These calculated values have been blurred a little, so none is exact

crystal & symmetry & case & functional & remark & result \\
\hline
HfO2 & Pca21 & Mg on Hf's site & approximate HSE06 & the host may rearrange around Mg_Hf(+1); the host may rearrange around Mg_Hf(0) & (+1/0) charge transition level above the VBM 0.38 eV \\
4H-SiC & P63mc & C on Si's site next to Cl on C's site & approximate HSE06 & C_Si–Cl_C can rearrange into a lower defect & (+1/0) charge transition level above the VBM 2.77 eV \\
HfZrO4 & Pc & Ta on Hf's site next to interstitial H, an ordered alloy & approximate HSE06 & some electrons of Ta_Hf–H_i(-3) may be the host's own & (-2/-3) charge transition level above the VBM 5.51 eV \\
β-Ga2O3 & C2/m & Li on Ga's site & approximate HSE06 & - & (-1/-2) charge transition level above the VBM 1.49 eV \\
beta-Si3N4 & P63/m & Mg on Si's site next to Mg on Si's site & approximate HSE06 & the host may rearrange around Mg_Si–Mg_Si(+1); a lower state of Mg_Si–Mg_Si(+1) may be missing; the host may rearrange around Mg_Si–Mg_Si(0) & (+1/0) charge transition level above the VBM 0.43 eV \\
GaN & - & lithium–aluminum defect pair (Li$_\text{Ga}$–Al$_\text{Ga}$) & approximate HSE06 & - & (0/-1) charge transition level above the VBM 0.47 eV \\
GaP & - & silicon–nitrogen defect pair (Si$_\text{Ga}$–N$_\text{P}$) & approximate HSE06 & - & (0/-1) charge transition level above the VBM 1.41 eV \\
cubic Y$_2$O$_3$ & #206 & vacancy–vacancy defect pair (V$_\text{Y}$–V$_\text{O}$) & approximate HSE06 & the host may rearrange around v_O–v_Y(+3); the host may rearrange around v_O–v_Y(+2) & (+3/+2) charge transition level above the VBM 0.68 eV \\
alpha-quartz GeO$_2$ & - & vacancy–vacancy defect pair (V$_\text{O}$–V$_\text{Ge}$) & approximate HSE06 & the host may rearrange around v_Ge–v_O(0); v_Ge–v_O(0) may not be converged; v_Ge–v_O can rearrange into a lower defect & (0/-2) charge transition level above the VBM 3.72 eV \\